Machine-learning estimates, not calculations

Calculations on β-WP2(010)/bcc Mo(110) with ML-r2SCAN+rVV10 yield a separation work of 3.4 J/m².
Calculations on orthorhombic PtGe2(010)/hexagonal Ti(0001) with ML-r2SCAN+rVV10 yield a separation work of 3.5 J/m².
With ML-r2SCAN+rVV10, we obtain for hexagonal TiSe(10-10)/hexagonal Tc(0001) a separation work of 2.7 J/m².
Calculations on hexagonal Ta3AlC2(0001)/cubic HoTl(100) with ML-r2SCAN+rVV10 yield a separation work of 3.5 J/m².
With ML-r2SCAN+rVV10, we obtain for P63/mmc La(0001) on P42/mnm SnO2(110) (remark: this method failed a lab check: work of separation) a separation work of 3.1 J/m².
With ML-r2SCAN+rVV10, we obtain for cubic ScSb(100)/hexagonal Mo2GaC(0001) a separation work of 3 J/m².
Calculations on hexagonal Ti(10-10)/tetragonal Mo2B(001) with ML-r2SCAN+rVV10 yield a separation work of 5.2 J/m².
Calculations on P4/mmm MnPt(101) on P63/mmc Ru(10-11) with ML-r2SCAN+rVV10 yield a separation work of 4.6 J/m².